Surrogate-model predictions

compound  symmetry  case  functional  result
ZB GaAs  -  Ge at the Ga position complexed with C at the Ga position  ML-estimated hybrid DFT (HSE06)  binding energy (positive if they attract) (C_Ga(-1) + Ge_Ga(+1) → C_Ga–Ge_Ga(0)) 0.42 eV
m-HfO$_2$  -  Ni interstitial defect complexed with Sr at the Hf position  surrogate hybrid DFT (HSE06)  binding energy (positive if they attract) (Fermi level at the conduction band's bottom) -0.08 eV
InGaZnO4  P2/m  Se on O's site next to interstitial K, an ordered alloy  ML-hybrid DFT (HSE06)  binding energy (positive if they attract) (Fermi level at the conduction band's bottom) 0.16 eV
ZrHfO$_4$  Pc  Y at the Zr position complexed with Be at the Hf position, long-range-ordered alloy  surrogate hybrid DFT (HSE06)  binding energy (positive if they attract) (Be_Hf(0) + Y_Zr(-1) → Be_Hf–Y_Zr(-1)) 1.03 eV
cubic In$_2$O$_3$  -  Ti at the In position complexed with Mo at the In position  ML-hybrid DFT (HSE06)  binding energy (positive if they attract) (Mo_In(+1) + Ti_In(+1) → Mo_In–Ti_In(+2)) -0.29 eV
α-Al$_2$O$_3$  R$\bar{3}$c  C interstitial defect complexed with Mg at the Al position  ML-estimated hybrid DFT (HSE06)  binding energy (positive if they attract) (between neutral defects) 4.04 eV
2H-WS$_2$  -  Ta at the W position complexed with As at the S position  ML-hybrid DFT (HSE06)  binding energy (positive if they attract) (between neutral defects) 0.26 eV
zinc-blende ZnS  F-43m  O on S's site next to interstitial Mn  ML-hybrid DFT (HSE06)  binding energy (positive if they attract) (O_S(0) + Mn_i(0) → O_S–Mn_i(0)) 0.47 eV
cassiterite (SnO$_2$)  -  I at the O position complexed with B at the Sn position  ML-estimated hybrid DFT (HSE06)  binding energy (positive if they attract) (between neutral defects) 3.9 eV
zinc-blende ZnSe  -  K interstitial defect complexed with Li at the Zn position  ML-hybrid DFT (HSE06)  binding energy (positive if they attract) (Li_Zn(-1) + K_i(+1) → Li_Zn–K_i(0)) 0.59 eV
hexagonal La$_2$O$_3$  P$\bar{3}$m1  Y at the La position complexed with C at the O position  surrogate hybrid DFT (HSE06)  binding energy (positive if they attract) (Fermi level at the conduction band's bottom) -0.05 eV
3C-SiC  F$\bar{4}$3m  vanadium interstitial defect complexed with S at the C position  ML-estimated hybrid DFT (HSE06)  binding energy (positive if they attract) (S_C(+2) + vanadium_i(+2) → S_C–vanadium_i(+4)) -1.85 eV
diamond cubic Si  Fd$\bar{3}$m  Ni interstitial defect complexed with a F interstitial defect  ML-estimated hybrid DFT (HSE06)  binding energy (positive if they attract) (F_i(-1) + Ni_i(0) → F_i–Ni_i(-1)) 0.36 eV
cubic diamond (C)  -  H interstitial defect complexed with substitutional Zn  estimated hybrid DFT (HSE06)  binding energy (positive if they attract) (Zn_C(0) + H_i(0) → Zn_C–H_i(0)) 3.31 eV
diamond-cubic Ge  Fd-3m  Ga on Ge's site next to Hf on Ge's site  ML-predicted hybrid DFT (HSE06)  binding energy (positive if they attract) (Ga_Ge(-1) + Hf_Ge(0) → Ga_Ge–Hf_Ge(-1)) -0.02 eV
HfSiO4  I41/amd  Re on Si's site next to a vacancy of O  ML-hybrid DFT (HSE06)  binding energy (positive if they attract) (Re_Si(-1) + v_O(-2) → Re_Si–v_O(-3)) 2.85 eV
monoclinic ZrO2  P21/c  Mn on Zr's site next to interstitial F  ML-estimated hybrid DFT (HSE06)  binding energy (positive if they attract) (Mn_Zr(-1) + F_i(-1) → Mn_Zr–F_i(-2)) 0.12 eV
alpha-SnO  P4/nmm  Ag on Sn's site next to interstitial Mn  estimated hybrid DFT (HSE06)  binding energy (positive if they attract) (Ag_Sn(0) + Mn_i(+2) → Ag_Sn–Mn_i(+2)) 1.21 eV
wurtzite AlN  P63mc  Mn on Al's site next to Zr on Al's site  ML-hybrid DFT (HSE06)  binding energy (positive if they attract) (Mn_Al(+2) + Zr_Al(+1) → Mn_Al–Zr_Al(+3)) -1.02 eV
α-quartz SiO$_2$  -  S at the O position complexed with P at the O position  ML-estimated hybrid DFT (HSE06)  binding energy (positive if they attract) (P_O(0) + S_O(0) → P_O–S_O(0)) 0.56 eV
quartz-type GeO$_2$  -  H interstitial defect complexed with Se at the O position  ML-predicted hybrid DFT (HSE06)  binding energy (positive if they attract) (Se_O(+1) + H_i(+1) → Se_O–H_i(+2)) -0.57 eV
rutile TiO$_2$  P4$_2$/mnm  B at the Ti position complexed with B at the Ti position  surrogate hybrid DFT (HSE06)  binding energy (positive if they attract) (between neutral defects) 0.81 eV
wurtzite ZnO  P6$_3$mc  C interstitial defect complexed with S at the O position  ML-hybrid DFT (HSE06)  binding energy (positive if they attract) (Fermi level at the conduction band's bottom) 0.01 eV
wurtzite GaN  -  Ge at the Ga position complexed with Br at the N position  estimated hybrid DFT (HSE06)  binding energy (positive if they attract) (Br_N(0) + Ge_Ga(+1) → Br_N–Ge_Ga(+1)) 0.36 eV
zinc-blende GaP  -  W at the Ga position complexed with S at the P position  ML-predicted hybrid DFT (HSE06)  binding energy (positive if they attract) (S_P(+1) + W_Ga(-1) → S_P–W_Ga(0)) 0.93 eV
tetragonal TiSrO$_3$  I4/mcm  Be at the Ti position complexed with Al at the Ti position  ML-estimated hybrid DFT (HSE06)  binding energy (positive if they attract) (Al_Ti(-1) + Be_Ti(0) → Al_Ti–Be_Ti(-1)) 0.35 eV
sphalerite-type CdTe  -  Te self-interstitial complexed with Br at the Te position  estimated hybrid DFT (HSE06)  binding energy (positive if they attract) (between neutral defects) 0.42 eV
beta-Ga2O3  C2/m  Ta on Ga's site next to interstitial Ni  estimated hybrid DFT (HSE06)  binding energy (positive if they attract) (Ta_Ga(+1) + Ni_i(+1) → Ta_Ga–Ni_i(+2)) 0.02 eV
CuAu-type GaInAs$_2$  -  Sn at the Ga position complexed with La at the In position, long-range-ordered alloy  ML-hybrid DFT (HSE06)  binding energy (positive if they attract) (between neutral defects) -0.03 eV
cubic Sc$_2$O$_3$  -  H interstitial defect complexed with In at the Sc position  surrogate hybrid DFT (HSE06)  binding energy (positive if they attract) (In_Sc(-2) + H_i(-1) → In_Sc–H_i(-3)) -0.36 eV